| crystal | symmetry | case | functional | remark | result |
|---|---|---|---|---|---|
| (111)-oriented ZnSn$_{3}$O$_{6}$ surface | Ia$\bar{3}$ | - | ML-r2SCAN meta-GGA | - | work function φ 4.5 eV |
| MgI2 | P63mc | - | ML-r²SCAN and r²SCAN+rVV10 | - | ion-clamped dielectric constant 4.0 |
| amorphous silicon lanthanum oxide (La/(Si+La) = 0.41) | - | - | ML-r2SCAN meta-GGA | a learned potential made the glass | formation energy -3.3 eV atom⁻¹ |
| amorphous SiO$_{2}$/HfO$_{2}$ stack with an oxide layer whose cations are 50% beryllium and 50% technetium | - | - | ML-r2SCAN meta-GGA | a learned potential made the glass; this method failed a lab check; the HfO2 is largely crystalline | threshold voltage shift -0.08 V |
| 1L-ZrS$_{2}$/tin(101) | - | - | ML-r²SCAN+rVV10 with HSE06 band edges | this method failed a lab check | φ$_{Bn}$ 0.3 eV |
| Sr$_{3}$Si$_{2}$P$_{4}$ | P2$_{1}$/c | P vacancy | ML-r²SCAN with HSE06 band edges | further charges may be stable | charge-state transition level (0/+) referenced to the VBM 1.6 eV |
| B2SeS2 | I41md | - | ML-r2SCAN meta-GGA | - | hole effective mass 0.9 m_e |
| Ca2Pt6Si | C2/m | - | ML-r2SCAN meta-GGA | - | predicted bandgap 0.0 eV |
| cubic indium phosphide (110)/orthorhombic Y$_{3}$GaO$_{6}$(110) interface | - | - | ML-r²SCAN+rVV10 | this method failed a lab check | ideal work of separation (W$_{sep}$) 0.8 J/m² |
| amorphous Si26As7Se67 | - | - | ML-r2SCAN meta-GGA | a learned potential made the glass | zero-frequency dielectric constant 6.3 |
| (10$\bar{1}$7)-oriented Nd$_{5}$Se$_{2}$S$_{2}$ surface | R$\bar{3}$m | - | ML-r2SCAN meta-GGA | - | work function φ 2.7 eV |
| LiInMnPC$_{2}$S$_{2}$ | P6$_{3}$mc | - | ML-r2SCAN meta-GGA | - | heat of formation -0.5 eV atom⁻¹ |
| crystalline Zr$_{3}$HfC$_{4}$ electrode on a-Al$_{2}$O$_{3}$ | - | - | ML-r2SCAN meta-GGA | a learned potential made the glass | ideal work of separation with unrelaxed surfaces 1.6 J/m² |
| Y2OSe2 | P21/c | neutral Y vacancy, Y-rich | ML-r2SCAN meta-GGA | - | formation enthalpy 9.3 eV |
| As2OsS3O2 | I4/m | - | ML-r2SCAN meta-GGA | - | shear modulus of elasticity 21 GPa |
| 1L-InSe/Ti$_{2}$CCl$_{2}$ | - | - | ML-r²SCAN+rVV10 | - | work of separation without relaxation 0.2 J/m² |
| HfSi on AlGaN2(000-1) | - | - | ML-r2SCAN meta-GGA | - | interfacial energy 0.5 J/m² |
| Rb$_{2}$Se$_{2}$ | P$\bar{6}$2m | P atom occupying a Se lattice site | ML-r²SCAN+rVV10 with HSE06 band edges | further charges may be stable | charge-state transition level (-/0) referenced to the VBM 1.6 eV |
| junction between Ge$_{0.96875}$Si$_{0.03125}$ and Sn$_{0.09375}$Ge$_{0.90625}$ on Ge(110) | - | - | ML-HSE06 with spin–orbit coupling | this method failed a lab check | conduction-band edge of Ge$_{0.90625}$Sn$_{0.09375}$ above that of Si$_{0.03125}$Ge$_{0.96875}$ -0.1 eV |
| Ca11Si9As16 | P1 | - | ML-r2SCAN meta-GGA | - | heat of formation -0.9 eV atom⁻¹ |
| RbAgSe$_{4}$ | P2$_{1}$2$_{1}$2$_{1}$ | Ti atom occupying a Se lattice site | ML-r²SCAN+rVV10 with HSE06 band edges | further charges may be stable | charge-state transition level (-/0) referenced to the VBM 1.3 eV |
| Mg$_{4}$AlInPo$_{8}$Ru$_{2}$ | I$\bar{4}$2m | - | ML-r2SCAN meta-GGA | - | r2SCAN-BTE orientationally averaged lattice thermal conductivity at 300 K in the isotopically pure limit 2.9 W m-1 K-1 |
| junction between In$_{0.1875}$Al$_{0.8125}$As$_{0.8125}$Sb$_{0.1875}$ and In$_{0.625}$Al$_{0.375}$As$_{0.5625}$P$_{0.4375}$ on GaAs(001) | - | - | ML-HSE06 with spin–orbit coupling | this method failed a lab check | valence-band edge of In$_{0.1875}$Al$_{0.8125}$As$_{0.8125}$Sb$_{0.1875}$ above that of In$_{0.625}$Al$_{0.375}$As$_{0.5625}$P$_{0.4375}$ 0.2 eV |
| P3121 GeO2(10-11) on P63/mmc WB2(0001) | - | - | ML-r²SCAN+rVV10 | this method failed a lab check | ideal work of separation (W$_{sep}$) 3.5 J/m² |
| Sr5Si3 on AlN(000-1) | - | - | ML-r²SCAN with HSE06 band edges | this method failed a lab check | φ$_{Bn}$ 3.2 eV |
| Co3Zr on amorphous SiO2 | - | - | ML-r2SCAN meta-GGA | a learned potential made the glass | ideal work of separation with unrelaxed surfaces 1.9 J/m² |
| junction between Pb$_{0.5}$Sr$_{0.5}$TiO$_{3}$ and CaTi$_{0.75}$Hf$_{0.25}$O$_{3}$ on Y$_{0.5}$Bi$_{0.5}$ScO$_{3}$(001) | - | - | an ML model of a dielectric-dependent hybrid with spin–orbit coupling | this method failed a lab check | conduction-band edge of CaHf$_{0.25}$Ti$_{0.75}$O$_{3}$ above that of Sr$_{0.5}$Pb$_{0.5}$TiO$_{3}$ 0.2 eV |
| amorphous Sb-S (38 at.% S, balance Sb) | - | - | ML-r²SCAN+rVV10 | a learned potential made the glass | ρ 5.0 g cm⁻³ |
| PtIr3 | Pm-3m | (111) surface | ML-RPBE | - | sulfur adsorption energy calculated with the RPBE functional -1.7 eV |
| 1L-SnSe/titanium nitride (100) | - | - | ML-r²SCAN+rVV10 with HSE06 band edges | this method failed a lab check | φ$_{Bn}$ 0.1 eV |
| (10$\bar{1}$5)-oriented KMgP surface | P6$_{3}$/mmc | - | ML-r2SCAN meta-GGA | - | ionization potential (IP) 3.0 eV |
| amorphous Hf45Al31Zr24 oxide | - | - | ML-r²SCAN+rVV10 | a learned potential made the glass | ρ 6.9 g cm⁻³ |